Predictions of a model fitted to DFT for materials that may not exist (not first-principles results).

Task: estimate the ML-r2SCAN result for Re3Ti on an amorphous Al2O3 substrate (remark: a learned potential made the glass; this method failed a lab check).
Answer: metal gate effective work function 3.98 eV

Q: What does ML-r2SCAN give for AgSr on an amorphous ZrO2 substrate (remark: a learned potential made the glass; this method failed a lab check)?
A: The metal gate effective work function is 3.54 eV.

Task: estimate the ML-r2SCAN result for AuPd on an amorphous SiO2 substrate (remark: a learned potential made the glass; this method failed a lab check).
Answer: metal gate effective work function 4.94 eV

Task: estimate the ML-r2SCAN result for HfPt on an amorphous HfO2 substrate, with 2 interfacial O atoms per nm² (remark: a learned potential made the glass; this method failed a lab check).
Answer: metal gate effective work function 3.69 eV

Q: What does ML-r2SCAN give for MnTi on amorphous HfSiO4 (remark: a learned potential made the glass; this method failed a lab check)?
A: The metal gate effective work function is 3.92 eV.

Q: What does ML-r2SCAN give for Cd on an amorphous HfO2 substrate (remark: a learned potential made the glass; this method failed a lab check)?
A: The metal gate effective work function is 3.83 eV.

Task: estimate the ML-r2SCAN result for Zr3Sb on an amorphous HfSiO4 substrate (remark: a learned potential made the glass; this method failed a lab check).
Answer: metal gate effective work function 3.92 eV

Task: estimate the ML-r2SCAN result for Sc3Pt on an amorphous ZrO2 substrate (remark: a learned potential made the glass; this method failed a lab check).
Answer: metal gate effective work function 3.58 eV

Task: estimate the ML-r2SCAN result for largely disordered Zr3Ni on an amorphous ZrO2 substrate (remark: a learned potential made the glass; this method failed a lab check).
Answer: metal gate effective work function 3.62 eV

Q: What does ML-r2SCAN give for largely disordered TiZr on an amorphous Al2O3 substrate, with 2 interfacial O atoms per nm² (remark: a learned potential made the glass; this method failed a lab check)?
A: The metal gate effective work function is 3.58 eV.

Task: estimate the ML-r2SCAN result for TaPd on an amorphous HfO2 substrate, with 4.5 interfacial O atoms per nm² (remark: a learned potential made the glass; this method failed a lab check).
Answer: metal gate effective work function 4.33 eV

Task: estimate the ML-r2SCAN result for largely disordered NbAu on amorphous Al2O3 (remark: a learned potential made the glass; this method failed a lab check).
Answer: metal gate effective work function 4.30 eV

Task: estimate the ML-r2SCAN result for crystalline W3TaN4 on an amorphous SiO2 substrate (remark: a learned potential made the glass; this method failed a lab check).
Answer: metal gate effective work function 4.95 eV

Task: estimate the ML-r2SCAN result for Sc3Nb on an amorphous HfO2 substrate (remark: a learned potential made the glass; this method failed a lab check).
Answer: metal gate effective work function 3.35 eV

Task: estimate the ML-r2SCAN result for PbOs on an amorphous HfO2 substrate (remark: a learned potential made the glass; this method failed a lab check).
Answer: metal gate effective work function 4.17 eV

Q: What does ML-r2SCAN give for crystalline Ti3HfC4 on an amorphous Al2O3 substrate (remark: a learned potential made the glass; this method failed a lab check)?
A: The metal gate effective work function is 4.71 eV.